Surrogate-model predictions

[ML-estimated r2SCAN+rVV10] PaIr3 (100) covered by Mo (110): interfacial work of separation = 5.4 J/m²
[ML-estimated r2SCAN+rVV10] BiInO3 (110) covered by NiO (100): interfacial work of separation = 0.8 J/m²
[ML-estimated r2SCAN+rVV10] Bi2MgO6 (110) covered by ZrRu (100) (remark: this method failed a lab check: work of separation): interfacial work of separation = 9 J/m²
[ML-estimated r2SCAN+rVV10] CaMg2As2 (0001) covered by Al (111) (remark: this method failed a lab check: work of separation): interfacial work of separation = 0.8 J/m²
[ML-estimated r2SCAN+rVV10] AgI (110) covered by ScGe (001) (remark: this method failed a lab check: work of separation): interfacial work of separation = 1 J/m²
[ML-estimated r2SCAN+rVV10] SrN6 (011) covered by Ti2C (110) (remark: this method failed a lab check: work of separation): interfacial work of separation = 3.2 J/m²
[ML-estimated r2SCAN+rVV10] Bi2Ir2O7 (111) covered by Fe (110): interfacial work of separation = 3.1 J/m²
[ML-estimated r2SCAN+rVV10] TiTe2 (0001) covered by RuB2 (100): interfacial work of separation = 1 J/m²
[ML-estimated r2SCAN+rVV10] PtCoO2 (01−12)–Hf (0001) interface (remark: this method has passed no lab check, and failed one on pairs that react): interfacial work of separation = 4.5 J/m²
[ML-estimated r2SCAN+rVV10] ε-GaSe (0001) covered by Nb3S4 (10-10) (remark: this method failed a lab check: work of separation): interfacial work of separation = 0.8 J/m²
[ML-estimated r2SCAN+rVV10] YSF (10-10) covered by PaAs2 (001) (remark: this method failed a lab check: work of separation): interfacial work of separation = 0.6 J/m²
[ML-estimated r2SCAN+rVV10] LuS (100) covered by Mo2B (001): interfacial work of separation = 2.5 J/m²
[ML-estimated r2SCAN+rVV10] P63/mmc Sr(10-11) on P-3m1 Nd2O3(0001) (remark: this method failed a lab check: work of separation): interfacial work of separation = 0.8 J/m²
[ML-estimated r2SCAN+rVV10] Gd2BiO2 (103) covered by Tc (10-11): interfacial work of separation = 2.8 J/m²
[ML-estimated r2SCAN+rVV10] Ag2BaSnSe4 (001) covered by TiSi (110) (remark: this method failed a lab check: work of separation): interfacial work of separation = 1.2 J/m²
[ML-estimated r2SCAN+rVV10] perovskite CaSnO3 (010) covered by Re (10-10) (remark: this method failed a lab check: work of separation): interfacial work of separation = 2.4 J/m²
[ML-estimated r2SCAN+rVV10] SnSe2 (0001) covered by TiSe2 (0001) (remark: this method failed a lab check: work of separation): interfacial work of separation = 0.3 J/m²
[ML-estimated r2SCAN+rVV10] ZrS2 (0001) covered by YB6 (111) (remark: this method failed a lab check: work of separation): interfacial work of separation = 0.5 J/m²
[ML-estimated r2SCAN+rVV10] Ta2Te3 (20-1) covered by Hf2Si (101): interfacial work of separation = 1.4 J/m²
[ML-estimated r2SCAN+rVV10] Ir2P (100) covered by AlB2-type YSi2 (10-10): interfacial work of separation = 6.7 J/m²
[ML-estimated r2SCAN+rVV10] SrNbO3 (100) covered by Zr3Te (110): interfacial work of separation = 2.5 J/m²
[ML-estimated r2SCAN+rVV10] KErS2 (0001) covered by BiAlO3 (11-20): interfacial work of separation = 0.5 J/m²
[ML-estimated r2SCAN+rVV10] P213 CoSi(111) on Fm-3m VH2(111): interfacial work of separation = 3.3 J/m²
[ML-estimated r2SCAN+rVV10] I41/amd Mo2N(100) on I-42d CuPN2(100) (remark: this method failed a lab check: work of separation): interfacial work of separation = 3.1 J/m²
[ML-estimated r2SCAN+rVV10] LaH2 (111) covered by Ni3N (11-21): interfacial work of separation = 2.8 J/m²
[ML-estimated r2SCAN+rVV10] LaH2 (110) covered by NdS (100): interfacial work of separation = 0.9 J/m²
[ML-estimated r2SCAN+rVV10] Fd-3m YNi2(111) on Fm-3m VH2(111): interfacial work of separation = 2.6 J/m²
[ML-estimated r2SCAN+rVV10] Fe (110) covered by Na (100): interfacial work of separation = 1.4 J/m²
[ML-estimated r2SCAN+rVV10] ScGe2 (021) covered by FeCo (110): interfacial work of separation = 3.1 J/m²
[ML-estimated r2SCAN+rVV10] I4/mmm TiAl3(101) on P-3m1 TiTe2(0001): interfacial work of separation = 1.3 J/m²
[ML-estimated r2SCAN+rVV10] Fm-3m YSb(100) on R-3m KErTe2(10-11) (remark: this method failed a lab check: work of separation): interfacial work of separation = 0.4 J/m²
[ML-estimated r2SCAN+rVV10] Ge (110) covered by NdPt2 (110) (remark: this method failed a lab check: work of separation): interfacial work of separation = 2.7 J/m²